These calculated values have been blurred a little, so none is exact.

In the case of a film of Os(0001) on polar orthorhombic hafnia-type ZrO2(110) (remark: this method failed a lab check: a work of adhesion's change between two substrates), the work of separation W_sep from approximate r²SCAN+rVV10 is 1.92 J m-2.
We consider B substituting for Ga or In at the In0.5Ga0.5As/InP(001) interface (impurity sheet density 0.72×10¹⁴ cm⁻²), for which the approximate r²SCAN change in band lineup (In0.5Ga0.5As minus InP) is -0.01 eV.
Going by approximate r²SCAN+rVV10 with HSE06 band edges, the hole barrier from the bottom layer into the top layer for a WSTe/W0.75Mo0.25Se2 heterobilayer (remark: this method failed a lab check: barrier for holes) should be about -0.5 eV.
System: hafnium-site calcium neighboring a fluorine interstitial (Ca_Hf–F_i) in monoclinic hafnium oxide (P21/c) (remark: Ca_Hf–F_i(-1) can rearrange into a lower defect; the host may rearrange around Ca_Hf–F_i(-1); Ca_Hf–F_i can rearrange into a lower defect); functional: approximate r²SCAN; (1-/3-) CTL above the VBM: about 1.2 eV.
Modelling the TaSi2–ZnS(110) interface (remark: this method failed a lab check: a barrier's change between two contacts on one III–V crystal; this method failed a lab check: a barrier's change between two nitrides or other such compounds on Si or Ge) with approximate r²SCAN with HSE06 band edges, one finds that the φBn is about 1.40 eV.
Within approximate r²SCAN, the upper-bound estimate of the three-dimensional migration energy barrier for oxygen-vacancy-assisted migration of oxygen-site sulfur in hexagonal lanthanum oxide (neutral charge state) (remark: At the highest saddle the closed shell isn't the lowest electronic state; In r2SCAN a state with 2 unpaired electrons is lower at the lowest form or the saddle, and no path was calculated in it) comes to 3.0 eV.
For reference, the approximate HSE pairing energy (positive = bound) for neutral pair from neutral constituents for indium-site tungsten neighboring indium-site zinc (WIn–ZnIn) in bixbyite indium oxide (Ia-3) is 3.44 eV.
Applied to aluminum-site hafnium neighboring aluminum-site zirconium (HfAl–ZrAl) in α-alumina, approximate HSE gives the (0/1-) CTL above the VBM as about 6.40 eV.
Approximate HSE pairing energy (positive = bound) for neutral pair from neutral constituents for hafnium-site tantalum neighboring a hydrogen interstitial (Ta_Hf–H_i) in monoclinic HZO (Pc, ordered arrangement of the alloy atoms): about 2.89 eV.
Question: For the In0.0625Al0.9375As0.3125Sb0.6875/Ga0.0625Al0.9375Sb heterojunction, pseudomorphic on GaSb(001), what is the electron barrier from the first layer into the second layer in approximate HSE06 with spin–orbit coupling? Answer: 0.03 eV.
Approximate r²SCAN with hybrid band edges | the interface between a-B0.9Ga0.1O1.5 and 4H-SiC (remark: a learned potential made the glass; this method failed a lab check: barrier for electrons) | conduction-edge offset (barrier for electrons) | about 2.48 eV
